Estimated by a model fitted to DFT

β′-TaRu(111)/cubic LaNi2(111) was studied in estimated r2SCAN+rVV10, where its work of separation equals 3.3 J/m².
Within estimated r2SCAN+rVV10, tetragonal V8N(100)/fcc Pd(100) is found to have a work of separation of 5.4 J/m².
trigonal SrMg2Bi2(10-11)/trigonal Sm2O2S(01-11) was studied in estimated r2SCAN+rVV10, where its work of separation equals 0.6 J/m².
I41/amd MoB(001) on P-3m1 MgCl2(0001) was studied in estimated r2SCAN+rVV10 (remark: this method failed a lab check: work of separation), where its work of separation equals 0.3 J/m².
tetragonal CuAu(001)/tetragonal BaCu2O2(101) was studied in estimated r2SCAN+rVV10 (remark: this method failed a lab check: work of separation), where its work of separation equals 1.4 J/m².
hexagonal NiSb(10-11)/B2 YAg(110) was studied in estimated r2SCAN+rVV10, where its work of separation equals 2.7 J/m².
Within estimated r2SCAN+rVV10, cubic Yb(111)/post-perovskite CaPtO3(010) (remark: this method failed a lab check: work of separation) is found to have a work of separation of 5.3 J/m².
Within estimated r2SCAN+rVV10, hexagonal Ti3Se4(10-10)/hexagonal Pd2Si(11-21) is found to have a work of separation of 1.6 J/m².
Within estimated r2SCAN+rVV10, tetragonal YSi2(103)/rhombohedral LaCuO2(01-12) (remark: this method failed a lab check: work of separation) is found to have a work of separation of 1.1 J/m².
tetragonal AlInAs2(112) [zincblende (110)]/cubic ZnSe(110) was studied in estimated r2SCAN+rVV10, where its work of separation equals 1.3 J/m².
Within estimated r2SCAN+rVV10, P4/nmm BaHfN2(001) on R-3 NaBiO3(0001) is found to have a work of separation of 1.3 J/m².
Within estimated r2SCAN+rVV10, WC-type MoP(10-10)/hexagonal BN(0001) (remark: this method failed a lab check: work of separation) is found to have a work of separation of 0.4 J/m².
cubic BaMoO3(100)/orthorhombic V2B3(010) was studied in estimated r2SCAN+rVV10, where its work of separation equals 3.9 J/m².
orthorhombic ZrGe2(010)/tetragonal TiAl3(001) was studied in estimated r2SCAN+rVV10, where its work of separation equals 4.1 J/m².
Within estimated r2SCAN+rVV10, hexagonal VB2(10-12)/tetragonal TlInSe2(211) (remark: this method failed a lab check: work of separation) is found to have a work of separation of 1.9 J/m².
hexagonal ScB2(0001)/hexagonal MgB2(10-11) was studied in estimated r2SCAN+rVV10, where its work of separation equals 3.7 J/m².
cubic GaN(110)/cubic PbTe(100) was studied in estimated r2SCAN+rVV10, where its work of separation equals 1.1 J/m².
hexagonal MoTe2(0001)/chalcopyrite MgGeAs2(001) was studied in estimated r2SCAN+rVV10, where its work of separation equals 0.2 J/m².
orthorhombic MoP2(010)/rhombohedral ZnSnF6(01-12) was studied in estimated r2SCAN+rVV10 (remark: this method failed a lab check: work of separation), where its work of separation equals 0.5 J/m².
Within estimated r2SCAN+rVV10, Pnma PtGe(011) on Fm-3m PaN(111) is found to have a work of separation of 3.7 J/m².
cubic K2PtCl6(111)/trigonal CaMg2N2(0001) was studied in estimated r2SCAN+rVV10, where its work of separation equals 0.7 J/m².
hexagonal Tc(0001)/tetragonal SnF4(001) was studied in estimated r2SCAN+rVV10 (remark: this method failed a lab check: work of separation), where its work of separation equals 0.7 J/m².
Within estimated r2SCAN+rVV10, tetragonal Pd4Se(100)/tetragonal MgSiAs2(100) (remark: this method failed a lab check: work of separation) is found to have a work of separation of 2.9 J/m².
hexagonal YCu5(10-10)/orthorhombic V2MoO8(010) was studied in estimated r2SCAN+rVV10 (remark: this method failed a lab check: work of separation), where its work of separation equals 3.8 J/m².